Estimates, from a fitted model

For each compound: ML-estimated Debye temperature [kelvin]; ML-estimated incompressibility [gigapascals]; ML-estimated formation enthalpy [eV/atom]; ML-estimated volume per atom [Å³ per atom]
Ti0.53V0.47C [Fm-3m], 910 260 -0.77 9.8
SrSi9Co2, 551 120 -0.30 15.5
HfPtAs, 239 170 -0.99 16.9
Lu2Mn3P5, 388 100 -0.96 15.8
TiRu4Ge12, 375 140 -0.26 16.0
Cs7In3N6, 142 24 -0.11 28
TaRh0.36Ir0.64Ge, 304 200 -0.60 17.0
TaFe1.2177Ni0.0123Te3, 182 36 -0.31 24
Au0.11Pd0.89Te2, 207 62 -0.28 24
Nb0.93B2Mo0.07, 846 290 -0.72 9.0
Li2Pd2.4Al0.6B [P4_332], 278 110 -0.48 13.0
Al1.6Mn1.4, 531 100 -0.27 14.0
Te2P0.412O0.618, 149 19 -0.39 28
Si0.88Ge3.12MoPt3, 253 170 -0.41 15.7
ErCr2Ge2 [I4/mmm], 323 100 -0.45 17.2
HoSbRh, 249 120 -1.04 21
Rb0.76K0.19Co1.86Se2, 189 35 -0.62 22
Ni5V4, 409 190 -0.16 12.1
Ga2Sb, 215 54 -0.08 23
Rh15Pt2S15 [Pm-3m], 339 160 -0.47 15.6
Ni0.77Co1.89Fe5B2 [P4/mbm], 470 200 -0.20 10.1
TmAlPt, 231 130 -1.18 18.8
Sr5Ga2Bi6 [Pnma], 163 37 -0.78 34
SrGePt3 [P4/nmm], 212 130 -0.76 18.9
BiFePO, 222 65 -0.79 18.1
O0.06Sn0.94, 177 49 -0.13 27
CsSiSN, 199 29 -1.21 24
CeCoSb, 252 74 -0.80 22
Au0.8Ir0.2, 180 190 0.14 16.3
Hf1.8Nb0.2AlC, 420 150 -0.76 16.1
Y2Ru15Se15, 308 140 -0.50 17.5
LuPd2In, 231 120 -0.86 18.3